Estimated by a model fitted to DFT

Compound, Symmetry, System, Theory, Remark, Result
alpha-Al2O3, R-3c, complex of a Cu atom at an interstitial site and a Cu_i interstitial, surrogate HSE06, -, binding energy of the +2 complex 0.05 eV
wurtzite ZnO, -, Li on Zn's site next to Sr on Zn's site, ML-HSE06, -, binding energy (positive if they attract) (Li_Zn(-1) + Sr_Zn(0) → Li_Zn–Sr_Zn(-1)) 0.1 eV
Si-I, -, complex of Cd substituting for Si and interstitial Mn, ML-estimated HSE06, -, binding energy with the Fermi level at the conduction band's bottom 1.28 eV
bixbyite In2O3, Ia-3, rhenium substituting for indium paired with titanium replacing an indium atom, ML-estimated HSE06, shallow levels aren't counted, +4/+3 level relative to the VBM 1.64 eV
2H-MoS2, -, F on S's site next to Sc on Mo's site, ML-predicted HSE06, -, fixed-charge binding energy (q = -1) 1.66 eV
hexagonal lanthanum oxide, -, "interstitial vanadium diffusion, 3+ charge state", estimated hybrid DFT (HSE06), -, migration barrier 1.53 eV
MgO, Fm-3m, one C atom in place of a host O atom with Zn substituting for Mg as its nearest neighbour, ML-estimated HSE06, shallow levels aren't counted, "-1/-2 level, VBM-referenced 4.35 eV"
CdTe, F-43m, "vanadium migration by the interstitial mechanism, zinc-blende, charge 0", ML-predicted r²SCAN, -, migration barrier 0.72 eV